{"formula": "a-Si₁₁As₃₄Sb₂₀Se₃₅ (at.%)", "xc": "ML-r²SCAN+D3", "remark": "a learned potential made the glass", "predicted electronic gap not counting tail states [eV]": 1.42}
{"formula": "monoclinic TlFeSe₂", "sg": "C2/m, no. 12", "xc": "ML-r²SCAN+rVV10 and HSE06", "total (electronic + ionic) dielectric constant": 21.8}
{"formula": "tetragonal CrRuRh₆", "sg": "P4/mmm, no. 123", "case": "paired Ru-on-Rh and Rh-on-Ru antisites, charge: 0", "xc": "ML-r2SCAN", "defect formation energy E_form of a closely spaced antisite pair [eV]": 0.00}
{"formula": "orthorhombic TiAl₅Co₄Cu", "sg": "Cmmm, no. 65", "xc": "ML-r2SCAN", "K_0 [GPa]": 161}
{"formula": "trigonal CuMgCoO₃", "sg": "P3m1, no. 156", "xc": "ML-r²SCAN+U", "predicted band gap E_g [eV]": 1.45}
{"formula": "orthorhombic Ta₂NbWS₈(110)", "sg": "Pmm2, no. 25", "xc": "ML-r2SCAN", "surface energy [J/m^2]": 0.60}
{"formula": "rhombohedral ScMg₃Cu₈", "sg": "R3m, no. 160", "xc": "ML-r2SCAN", "ΔE_f [eV/atom]": -0.14}
{"formula": "cubic Mg₃Mn₃Ni₂S₃O₂₀", "sg": "I2₁3, no. 199", "case": "at 300 K", "xc": "ML-r²SCAN+U", "phonon thermal conductivity of the isotopically pure crystal [W m⁻¹ K⁻¹]": 3.8}
{"formula": "tetragonal Zn₄Be₅(110)", "sg": "I4/mmm, no. 139", "xc": "ML-r2SCAN", "electron work function [eV]": 4.68}
{"formula": "tetragonal AgCd₂InS₄", "sg": "I4̄2m, no. 121", "case": "In(Cd), in the growth that favours it most", "xc": "ML-r²SCAN+rVV10 with HSE06 band edges", "remark": "further charges may be stable", "formation energy ΔE_f with the Fermi level at the center of the bandgap [eV]": -0.09}
{"formula": "Ra2SrTeO6", "sg": "R-3", "case": "N on O's site", "xc": "ML-DD-RSH-CAM", "remark": "further charges may be stable", "(+1/0) donor level above the valence band [eV]": 2.57}
{"formula": "orthorhombic Li₂SnAs₃Pd₆(100)", "sg": "Immm, no. 71", "xc": "ML-r²SCAN+rVV10", "electron work function [eV]": 4.46}
{"formula": "AgAl3As2Se2", "sg": "P-4m2", "case": "Sr on Ag's site", "xc": "ML-r²SCAN with HSE06 band edges", "remark": "further charges may be stable", "(+1/0) donor level above the valence band [eV]": 2.04}
{"formula": "junction between Al₀.₃₇₅Ga₀.₆₂₅As and Si₀.₅₉₃₇₅Ge₀.₄₀₆₂₅, pseudomorphic on InAs(001)", "xc": "ML-HSE06 + spin-orbit coupling", "remark": "this method failed a lab check", "CBO (Si₀.₅₉₃₇₅Ge₀.₄₀₆₂₅ relative to Al₀.₃₇₅Ga₀.₆₂₅As) [eV]": -0.48}
{"formula": "SrZn₂As₂(0001) covered by AlGa₃N₄(010) [wurtzite (11-20)]", "xc": "ML-r²SCAN+rVV10 with HSE06 band edges", "VBO (AlGa₃N₄ relative to SrZn₂As₂) [eV]": -1.71}
{"formula": "ZnTe(110) covered by Ba₂NF(0001)", "xc": "ML-r²SCAN+rVV10 with HSE06 band edges", "VBO (Ba₂NF relative to ZnTe) [eV]": 0.75}